Predictions of a model fitted to DFT (not simulated directly).

compound, theory, remark, conduction band lineup (second layer measured from the first layer) [eV]
"junction between Sr0.5Ca0.5TiO3 and K0.5Ag0.5Ta0.5Nb0.5O3, pseudomorphic on NdScO3(001)", an ML model of a dielectric-dependent hybrid with spin–orbit coupling, this method failed a lab check, -0.4
SrTiO3/KTa0.5Sb0.5O3 on KNbO3(001), an ML model of a dielectric-dependent hybrid with spin–orbit coupling, this method failed a lab check, 0.8